Estimates from a network trained on simulations for real and hypothetical materials (not first-principles results)

[ML-r2SCAN+rVV10] Ibam Ba2ZnAs2(010) on Fm-3m GeTe(100) (remark: this method failed a lab check): work per unit area to separate the interface into two free surfaces = 0.70 J m-2
[ML-HSE06 + SOC] In0.125Al0.125Ga0.75As0.375P0.625–Al0.6875In0.3125P heterointerface grown on GaAs(110) (remark: this method failed a lab check): E_c(In0.3125Al0.6875P) - E_c(In0.125Al0.125Ga0.75As0.375P0.625) = -0.18 eV
[an ML model of the study of adsorption in HSE06 (starting from r2SCAN's structures)] MnV2Ga3 in Cmmm, (131) surface: ΔE_ads(CO) at the HSE06 level = -1.57 eV
[ML-r2SCAN meta-GGA] Ca in Ir at 600 K: Gibbs energy of GB segregation = -1.50 eV
[ML-r2SCAN with HSE06 band edges] interface between LaZn and aluminum nitride (10-10) (remark: this method failed a lab check): Schottky barrier Φ_n = 2.66 eV
[ML-r2SCAN+rVV10] C10H13BiCl2O2 in P-1: formation energy per atom = -0.30 eV per atom
[ML-r2SCAN meta-GGA] glassy Al0.72Zr0.19Si0.09O1.64 (remark: a learned potential made the glass): zero-frequency dielectric constant = 10.6
[ML-HSE06 + SOC] In0.9375Ga0.0625P/In0.8125Al0.1875As on InP(001) (remark: this method failed a lab check): E_c(In0.8125Al0.1875As) - E_c(In0.9375Ga0.0625P) = -0.21 eV
[ML-r2SCAN+D3] amorphous Si36Sb19S27Se18 (remark: a learned potential made the glass): ΔE_form = -0.26 eV per atom
[ML-r2SCAN+U+rVV10 and HSE06] rubidium nickel iodide RbNiI3 in No. 194: ε_∞ = 4.20
[ML-DFT (PBEsol)] ZrAl3Ga4Fe18Pd2 in Amm2: estimated electronic band gap = 0.00 eV
[ML-r2SCANh] barium strontium oxide BaSrO2 in No. 166 (remark: without LO-TO splitting): highest phonon wavenumber at q = 0 (without LO–TO splitting) = 385 cm^-1
[ML-r2SCAN+rVV10] glassy Sb0.52S0.23In0.15Ge0.1 (remark: a learned potential made the glass): per-atom formation energy = -0.09 eV per atom
[ML-r2SCAN0] CaPb3F8 in Pmma: ε_∞ = 2.80
[ML-r2SCAN meta-GGA] interface between PdCoO2 and AlGaN2(000-1): γ_int = -2.65 J m-2
[ML-DD-RSH-CAM] YWN3 in P21/m, interstitial H (remark: further charges may be stable): (1+/0) CTL above the VBM = 2.50 eV